formula & theory & remark & result \\
\hline
a-La$_{0.6}$P$_{0.4}$O$_{1.9}$/Si insulator-semiconductor interface & ML-r2SCAN with hybrid band edges & a learned potential made the glass; this method failed a lab check & CBO (insulator minus the semiconductor) 2.88 eV \\
HfSn/SiGe(110) Schottky junction & ML-r2SCAN with HSE06 band edges & this method failed a lab check & Schottky barrier to the conduction band 0.55 eV \\